compound, space group, system, functional, remark, result
alpha-W, -, sulfur dissolved at low concentration, ML-r2SCAN, -, heat of solution ΔH_sol from the pure element 2.77 eV
trigonal Pt₇Mg, "P31m, no. 157", -, ML-r2SCAN, -, predicted bandgap energy 0.00 eV
a-Si₀.₇₉Y₀.₁₃Al₀.₀₈O₁.₉, -, -, ML-r2SCAN, a learned potential made the glass, dielectric constant κ (static) 5.38
amorphous Fe53B39Co8, -, -, ML-r2SCAN, a learned potential made the glass, density (d) 7.05 g cm⁻³
trigonal K₄RbLaTe₄O₁₆, "P3m1, no. 156", -, ML-r2SCANh, -, predicted bandgap energy 3.30 eV
cubic RuAl(110) contact on orthorhombic Ca₃SiO(110), -, -, ML-r2SCAN+rVV10 with HSE06 band edges, this method failed a lab check, ΦBn 0.74 eV
(111)-oriented orthorhombic ZnGa₂SiO₆ surface, "Aem2, no. 39", -, ML-r2SCAN, -, E_vac − E_VBM 7.19 eV
amorphous Hf52Al28Sc20 oxide, -, -, ML-r2SCAN, a learned potential made the glass, dielectric constant κ (static) 16.6
tetragonal SrIr₂In₂, "I4/mmm, no. 139", -, ML-r2SCAN, -, average linear thermal expansion coefficient at 300 K 10.6 10⁻⁶/K
interface of BaₓSr₁₋ₓTiO₃ (x = 0.5) with KₓNa₁₋ₓTaO₃ (x = 0.5) on a (001) SrTiO₃ substrate, -, -, an ML model of a dielectric-dependent hybrid with spin–orbit coupling, this method failed a lab check, conduction band offset Ec(K₀.₅Na₀.₅TaO₃) − Ec(Ba₀.₅Sr₀.₅TiO₃) 0.19 eV
a-Ta₀.₄₂W₀.₂₇Ge₀.₁₆Sn₀.₁₅O₂.₄₈, -, -, ML-r2SCAN+rVV10, a learned potential made the glass, per-atom formation energy -2.42 eV atom⁻¹
amorphous As oxynitride with 36% N, -, -, ML-r2SCAN, a learned potential made the glass, ΔE_form -1.19 eV atom⁻¹